{"formula": "BaLa4Si3O13", "sg": "P-6", "case": "interstitial Si", "xc": "ML-r2SCAN with HSE06 band edges", "remark": "further charges may be stable", "ε(−/0) − E_v [eV]": 4.7}
{"formula": "Y₂(CN₂)₃ (yttrium carbodiimide)", "sg": "R3̄c", "case": "point defect Sc_Y", "xc": "ML-r2SCAN with HSE06 band edges", "remark": "further charges may be stable", "ε(−/0) − E_v [eV]": 4.8}
{"formula": "GaSe", "sg": "P63/mmc", "case": "F on Se's site", "xc": "ML-DD-RSH-CAM", "remark": "further charges may be stable", "ε(−/0) − E_v [eV]": 1.1}
{"formula": "KRbCu2Te2S2", "sg": "Cm", "case": "F on S's site", "xc": "ML-r2SCAN+rVV10 with HSE06 band edges", "remark": "further charges may be stable", "ε(−/0) − E_v [eV]": 0.5}
{"formula": "AgSc2AsTe2", "sg": "I-4m2", "case": "Ag vacancy", "xc": "ML-HSE06 hybrid DFT", "remark": "further charges may be stable", "ε(−/0) − E_v [eV]": 0.0}
{"formula": "ordered ZnTe₀.₅Se₀.₅", "sg": "P4̄m2", "case": "point defect Li_Zn", "xc": "ML-DD-RSH-CAM", "remark": "further charges may be stable", "ε(−/0) − E_v [eV]": 0.0}
{"formula": "Ta₂Pd₃Se₈", "sg": "Pbam", "case": "point defect Hᵢ", "xc": "ML-DD-RSH-CAM", "remark": "further charges may be stable", "ε(−/0) − E_v [eV]": 1.1}
{"formula": "MgGa₂GeN₄", "sg": "I4̄2m", "case": "point defect Al_Ga", "xc": "ML-HSE06 hybrid DFT", "remark": "further charges may be stable", "ε(−/0) − E_v [eV]": 3.9}
{"formula": "AgZnInTe₃", "sg": "Cm", "case": "point defect Mg_In", "xc": "ML-r2SCAN+rVV10 with HSE06 band edges", "remark": "further charges may be stable", "ε(−/0) − E_v [eV]": 0.0}
{"formula": "Sr₆CaZr(BO₃)₆", "sg": "R3̄", "case": "point defect Al_Zr", "xc": "ML-DD-RSH-CAM", "remark": "further charges may be stable", "ε(−/0) − E_v [eV]": 2.2}
{"formula": "CH₁₀AlFN₂O₆P₂", "sg": "Cmcm", "case": "point defect Mg_Al", "xc": "ML-HSE06 hybrid DFT", "remark": "further charges may be stable", "ε(−/0) − E_v [eV]": 1.0}
{"formula": "LiBiS₂", "sg": "P2₁/c", "case": "point defect N_S", "xc": "ML-r2SCAN with HSE06 band edges", "remark": "further charges may be stable", "ε(−/0) − E_v [eV]": 0.4}